Machine-learning estimates for possibly hypothetical materials (not first-principles results):

We ran ML-DFT-r2SCAN on LaRhSi (P4/nmm) and found that its interband imaginary permittivity ε″ at 5 eV is 7.74. When tantalum germanide (Ta5Ge) (No. 65) is calculated with ML-DFT-r2SCAN, the interband imaginary permittivity ε″ at 5 eV is 14.4. We ran ML-DFT-r2SCAN on intermetallic Sc5NiAgPt5 (No. 1) and found that its interband imaginary permittivity ε″ at 5 eV is 11.2. We ran ML-DFT-r2SCAN on Ca2Rh3NiSb4 (P-6m2) and found that its interband imaginary permittivity ε″ at 5 eV is 7.50. When Sr2Pd4GeSb3 (P-4m2) is calculated with ML-DFT-r2SCAN, the interband imaginary permittivity ε″ at 5 eV is 7.07. We ran ML-DFT-r2SCAN on yttrium lanthanum silver germanide (YLa2Ag2Ge2) (No. 166) and found that its interband imaginary permittivity ε″ at 5 eV is 7.32. We ran ML-DFT-r2SCAN on intermetallic Ca4Al9In3 (No. 12) and found that its interband imaginary permittivity ε″ at 5 eV is 3.96. When Hf9Zr3As3P (No. 1) is calculated with ML-DFT-r2SCAN, the interband imaginary permittivity ε″ at 5 eV is 9.7.